Estimated by a model fitted to DFT

[surrogate HSE06] monoclinic HfO2, C substituting for Hf adjacent to Ca on the Hf sublattice (remark: shallow levels aren't counted): 0/-2 level below the conduction band minimum = 4.06 eV
[surrogate HSE06] β-Si3N4, iron replacing a silicon atom next to germanium in place of one silicon atom (remark: shallow levels aren't counted): depth of the +1/0 level below the CBM = 5.51 eV